Neural-network predictions (not calculations):

Task: estimate the ML-r²SCAN result for Au5Zn3 (P63/mcm).
Answer: Debye-averaged speed of sound 1.49 km s⁻¹

Task: estimate the ML-r2SCAN+rVV10 result for GaBAs2 (P-4m2).
Answer: vibrational free energy F_vib at T = 298 K 19 meV/atom

Q: What does ML-r²SCAN give for triclinic C7H5O2Cl (P-1, #2)?
A: The r2SCAN E_g w/o SOC is 2.99 eV.

Q: What does ML-r²SCAN give for rhombohedral Y15Bi16MoO48 (R3, #146)?
A: The universal elastic anisotropy (A_U) is 0.99.

Task: estimate the ML-r²SCAN result for monoclinic KRuO2 (C2/m, #12).
Answer: Re(ε) at 633 nm 3.3

Q: What does ML-r2SCAN+U give for rhombohedral AgAmF6 (R-3, #148)?
A: The in-plane (ab) electron effective mass is 8.0 m_e.

Task: estimate the ML-r2SCAN+rVV10 result for P4mm BaTiO3(110) on P42/mnm Bi2MgO6(110).
Answer: minimum distance across the interface d_min 1.99 Å

Q: What does ML-r²SCAN give for Ca2SiGePt2 (P4mm)?
A: The cohesive energy E_c is 4.93 eV per atom.

Task: estimate the ML-r2SCAN with HSE06 band edges result for the ScB12/Si(111) metal-semiconductor junction (remark: this method failed a lab check).
Answer: p-type barrier height 0.69 eV

Task: estimate the ML-r2SCAN + spin-orbit coupling result for hexagonal K3AlSi2O7 (P63/mmc, #194).
Answer: k-linear conduction-band spin-splitting coefficient 0.0000 eV Å

Q: What does ML-r2SCAN+rVV10 shifted to the HSE06 gap give for AlPSe2S2 (P222)?
A: The refractive index at 589 nm is 2.26.

Task: estimate the ML-HSE result for a triclinic Cs2Al3W2O12(2-12) slab (P1, #1) (from the bulk band edges).
Answer: conduction band minimum below the vacuum level 4.79 eV